Properties predicted by machine learning (not calculations)

crystal  symmetry  system  functional  formation enthalpy [eV]
SrNi2O3  Cmc21  neutral O vacancy, O-rich  ML-r2SCAN meta-GGA  3.62
trigonal Ca₃CO  #143  neutral vacancy on the O sublattice (V_O), at the O-rich extreme  ML-r²SCAN+rVV10  6.71
monoclinic MnV₂Se₂S₂  #12  neutral vacancy on the Se sublattice (v_Se), at the Se-rich extreme  ML-r²SCAN+rVV10  3.13
orthorhombic Li₃AlGeO₅  #33  neutral vacancy on the O sublattice (V_O), at the O-rich extreme  ML-r2SCAN meta-GGA  4.37
monoclinic Sr₆FeRh(AlO₃)₆  #7  neutral vacancy on the Al sublattice (V_Al), at the Al-rich extreme  ML-r2SCAN meta-GGA  9.09
monoclinic Mn₃Pt₇  #12  neutral vacancy on the Pt sublattice (V_Pt), at the Pt-rich extreme  ML-r2SCAN meta-GGA  1.44
rhombohedral CuMn₄GaSe₈  #160  neutral vacancy on the Se sublattice (V_Se), at the Se-rich extreme  ML-HSE06 hybrid DFT  1.53
monoclinic Rb₂GeOSeS  #12  neutral vacancy on the Se sublattice (V_Se), at the Se-rich extreme  ML-r2SCAN meta-GGA  1.99
hexagonal BaSrReN₃  #194  neutral vacancy on the N sublattice (V_N), at the N-rich extreme  ML-r2SCAN meta-GGA  3.04
trigonal Mn₂AlSiSe₄  #164  neutral vacancy on the Se sublattice (V_Se), at the Se-rich extreme  ML-HSE06 hybrid DFT  2.96
C32H36N2  P-1  neutral N vacancy, N-rich  ML-r2SCAN meta-GGA  2.06
monoclinic FeSc₂(PO₄)₃  #5  neutral vacancy on the O sublattice (V_O), at the O-rich extreme  ML-r²SCAN+U  4.09